Throughout this document, values are a machine-learned model's estimates of what the named functional would produce, not calculations or measurements. Some random noise has been added.

[ML-HSE06] The neutral-pair binding energy for the first-neighbour pair formed by a vacancy left by a missing N atom and the Al_i defect in AlN (P63mc) is 2.6 eV.
What does ML-HSE06 give for the pairwise binding energy of a defect pair in fluorite CeO2 with a single H atom replacing O next to the Pd_i defect (remark: all defects neutral)? 2.6 eV.
ML-HSE06 defect-pair binding energy (all species neutral, positive for attraction) for an interstitial O atom as a nearest neighbour of interstitial H in rock-salt MgO: 4.9 eV.
Estimated defect-pair binding energy for the 1NN complex of the Ga_Si substitutional defect with the Mo interstitial in SiC (P63mc) (remark: all defects neutral) (ML-HSE06): 3.35 eV.
In the ML-HSE06 description of substitutional P on the O site and an extra H atom between lattice sites side by side in Cu2O, the neutral complex binding energy is 2.0 eV.
Within ML-HSE06, the neutral-pair binding energy (positive when the pair is more stable than its separate neutral parts) for La2O3 (P-3m1) with interstitial B sitting right next to the Zn_i defect comes to 2.0 eV.
With exchange and correlation described by ML-HSE06, the binding energy (cost of moving the two defects far apart, all species neutral) for a defect pair in ZnTe with an interstitial Mo atom next to the Ti_i defect is 1.67 eV.
